Approximate values from a learned model for known or invented materials

SrTl(110)/InGaN2(010) [wurtzite (10-10)] contact
functional: ML-r2SCAN+rVV10 with HSE06 band edges
remark: this method failed a lab check
n-SBH: 0.25 eV

orthorhombic MgScF5 (Immm)
functional: ML-r²SCAN
bulk modulus B: 92 GPa

amorphous Ti0.7Si0.3O2 on Ge
functional: ML-r2SCAN with hybrid band edges
remark: a learned potential made the glass; this method failed a lab check
CBO (insulator relative to the semiconductor): 1.64 eV

tetragonal Gd2Cu2ZrO4S2 (I4/mmm)
functional: ML-r²SCAN
electron effective mass m*: 0.58 m₀